# Estimates from a network trained on simulations for possibly hypothetical materials

With ML-HSE06, we obtain for a-Ge₂₃Si₁₆S₆₁ (at.%) (remark: a learned potential made the glass) a predicted E_g excluding tail states of 3.0 eV.
Calculations on a-(SiO₂)₀.₄₃₇(SrO)₀.₄₁₄(Ta₂O₅)₀.₁₄₉ with ML-HSE06 (remark: a learned potential made the glass) yield a predicted E_gap (incl. tail states) of 5.2 eV.
Calculations on a-Ge₁₆Si₂₃As₉Te₃₈Se₁₄ (at.%) with ML-HSE06 (remark: a learned potential made the glass) yield a predicted E_g excluding tail states of 1.7 eV.
With ML-HSE06, we obtain for a-(SiO₂)₀.₅₇₆(Sc₂O₃)₀.₁₇₆(SrO)₀.₂₄₇ (remark: a learned potential made the glass) a predicted E_gap (incl. tail states) of 5.6 eV.
Calculations on a-Ge₂₀Si₄As₁₃Te₁₆S₄₇ (at.%) with ML-r2SCAN+D3 (remark: a learned potential made the glass) yield a predicted E_g excluding tail states of 1.7 eV.
With ML-r2SCAN+D3, we obtain for a-As₂₉Sb₂₆Te₄₅ (at.%) (remark: a learned potential made the glass) a predicted E_g excluding tail states of 1.0 eV.
Calculations on a-Ge₃₂As₇S₆₁ (at.%) with ML-HSE06 (remark: a learned potential made the glass) yield a predicted E_g excluding tail states of 2.8 eV.
Calculations on a-(TiO₂)₀.₅₁(SiO₂)₀.₄₉ with ML-HSE06 (remark: a learned potential made the glass) yield a predicted E_gap (incl. tail states) of 4.4 eV.
With ML-r2SCAN, we obtain for a-(SiO₂)₀.₆₅₈(Ta₂O₅)₀.₃₀₉(Y₂O₃)₀.₀₃₄ (remark: a learned potential made the glass) a predicted E_gap (incl. tail states) of 3.9 eV.
Calculations on a-Si₀.₃₂Ti₀.₃₁Ta₀.₂₅Al₀.₁₂O₁.₂₃₄N₀.₅₅₄ with ML-r2SCAN (remark: a learned potential made the glass) yield a predicted E_gap (incl. tail states) of 2.2 eV.
Calculations on a-Al₇Ge₂₃Sb₁₄Te₁₅Se₄₁ (at.%) with ML-HSE06 (remark: a learned potential made the glass) yield a predicted E_g excluding tail states of 1.8 eV.
Calculations on amorphous Si14As15Te71 with ML-HSE06 (remark: a learned potential made the glass) yield a predicted E_g excluding tail states of 1.4 eV.
Calculations on a-(SiO₂)₀.₆₁₃(Y₂O₃)₀.₂₂₇(MgO)₀.₀₈₆(TiO₂)₀.₀₇₄ with ML-HSE06 (remark: a learned potential made the glass) yield a predicted E_gap (incl. tail states) of 4.8 eV.
With ML-HSE06, we obtain for a-(SiO₂)₀.₈₈₂(Ta₂O₅)₀.₀₇₅(TiO₂)₀.₀₄₃ (remark: a learned potential made the glass) a predicted E_gap (incl. tail states) of 5.4 eV.
With ML-HSE06, we obtain for amorphous Sb56Al32Y12 oxynitride with 24% N (remark: a learned potential made the glass) a predicted E_gap (incl. tail states) of 3.1 eV.
With ML-r2SCAN, we obtain for amorphous Ti47Ge30Mg23 oxynitride with 23% N (remark: a learned potential made the glass) a predicted E_gap (incl. tail states) of 2.4 eV.
With ML-HSE06, we obtain for a-Ge₁₄Te₄₁S₄₅ (at.%) (remark: a learned potential made the glass) a predicted E_g excluding tail states of 1.8 eV.
With ML-r2SCAN, we obtain for a-Si₀.₈Sc₀.₁₅Al₀.₀₅O₁.₄₅₃N₀.₂₉₈ (remark: a learned potential made the glass) a predicted E_gap (incl. tail states) of 3.5 eV.
Calculations on amorphous Si53Ni47 oxynitride with 38% N with ML-HSE06 (remark: a learned potential made the glass) yield a predicted E_gap (incl. tail states) of 3.4 eV.
Calculations on amorphous As17Si9Se43Te31 with ML-r2SCAN+D3 (remark: a learned potential made the glass) yield a predicted E_g excluding tail states of 1.4 eV.
Calculations on amorphous S64Al29Y7 oxynitride with 22% N with ML-HSE06 (remark: a learned potential made the glass) yield a predicted E_gap (incl. tail states) of 4.5 eV.
Calculations on amorphous Si68Ta23Al9 oxynitride with 40% N with ML-HSE06 (remark: a learned potential made the glass) yield a predicted E_gap (incl. tail states) of 3.4 eV.
With ML-r2SCAN, we obtain for amorphous Y44Si42Al14 oxynitride with 10% N (remark: a learned potential made the glass) a predicted E_gap (incl. tail states) of 4.0 eV.
Calculations on a-Ge₂₁As₂₃S₄₁F₁₅ (at.%) with ML-r2SCAN+D3 (remark: a learned potential made the glass) yield a predicted E_g excluding tail states of 2.0 eV.